Surrogate-model predictions

Pnma nickel monosilicide (001) on P4/nmm Ba$_{2}$OTe(001) by ML-estimated r²SCAN+rVV10 (remark: this method failed a lab check: work of separation) → work of separation 0.9 J/m²
I4/mmm Sr$_{4}$As$_{2}$O(001) on P6$_{3}$mc magnesium telluride (11-20) by ML-estimated r²SCAN+rVV10 → work of separation 0.6 J/m²
P6$_{3}$/mmc cobalt(0001) on Pm-3m TiIr$_{3}$(110) by ML-estimated r²SCAN+rVV10 → work of separation 4.2 J/m²
Pm-3m TiTc(110) on Fd-3m LiGa(110) by ML-estimated r²SCAN+rVV10 → work of separation 3.3 J/m²
P4/nmm zirconium monosulfide (001) on Pm-3n Mo$_{3}$Ge(111) by ML-estimated r²SCAN+rVV10 → work of separation 2.2 J/m²
P6$_{4}$22 tantalum disilicide (10-10) on Pnma yttrium fluoride (111) by ML-estimated r²SCAN+rVV10 (remark: this method failed a lab check: work of separation) → work of separation 1.3 J/m²
P6$_{3}$/mmc Hf$_{3}$Al$_{3}$C$_{5}$(0001) on F-43m indium arsenide (111)A by ML-estimated r²SCAN+rVV10 (remark: this method failed a lab check: work of separation) → work of separation 1.8 J/m²
P4/nmm lanthanum copper oxysulfide (102) on R3c bismuth ferrite (11-20) by ML-estimated r²SCAN+rVV10 → work of separation 1.3 J/m²
C2/c niobium pentoxide (100) on Pnma potassium sulfate (100) by ML-estimated r²SCAN+rVV10 → work of separation 0.6 J/m²
Pm-3m PrCd(100) on Pm-3m Ti$_{3}$AlN(100) by ML-estimated r²SCAN+rVV10 → work of separation 2.2 J/m²
brookite-structured titanium dioxide (001) with a CuAu(101) overlayer by ML-estimated r²SCAN+rVV10 (remark: this method failed a lab check: a work of adhesion's change between two substrates) → work of separation 0.8 J/m²
P4$_{2}$/ncm gold(I) iodide (001) on P4$_{2}$/mnm titanium dioxide (100) by ML-estimated r²SCAN+rVV10 → work of separation 0.2 J/m²
Fm-3m cesium hexafluorogermanate (111) on C2/c strontium dialuminate (100) by ML-estimated r²SCAN+rVV10 → work of separation 0.5 J/m²
Pm-3m LaPd$_{3}$(111) on P6$_{3}$/mmc nickel antimonide (0001) by ML-estimated r²SCAN+rVV10 → work of separation 2.8 J/m²
Fm-3m Cu(111) on P42/mnm GeO2(101) by ML-estimated r²SCAN+rVV10 (remark: this method failed a lab check: work of separation) → work of separation 1.5 J/m²
Pbcn Mo2C(111) on P4/mmm K2PdCl4(001) by ML-estimated r²SCAN+rVV10 (remark: this method failed a lab check: work of separation) → work of separation 1.8 J/m²
Fm-3m PaAs(100) on Pnma antimony selenide (100) by ML-estimated r²SCAN+rVV10 (remark: this method failed a lab check: work of separation) → work of separation 0.8 J/m²
Ccce AuSn$_{4}$(010) on P4/mmm MnIr(101) by ML-estimated r²SCAN+rVV10 → work of separation 2.3 J/m²
Pm-3m LuMg(100) on Pm-3m BaMoO3(100) by ML-estimated r²SCAN+rVV10 → work of separation 3.2 J/m²
P6$_{3}$/mmc cadmium(0001) on Im-3m niobium(110) by ML-estimated r²SCAN+rVV10 → work of separation 2.5 J/m²
Fm-3m palladium(100) on C2/m niobium diantimonide (10-1) by ML-estimated r²SCAN+rVV10 → work of separation 2.6 J/m²
P6$_{3}$/mmc titanium(0001) on P2$_{1}$3 RuGe(100) by ML-estimated r²SCAN+rVV10 (remark: this method failed a lab check: work of separation) → work of separation 4.8 J/m²
P6$_{3}$/mmc strontium(0001) on P6$_{3}$/mmc gallium(II) sulfide (0001) by ML-estimated r²SCAN+rVV10 (remark: this method failed a lab check: work of separation) → work of separation 0.9 J/m²
P63/mcm Zr5Si3(10-10) on Fm-3m Fe3Si(110) by ML-estimated r²SCAN+rVV10 → work of separation 3.7 J/m²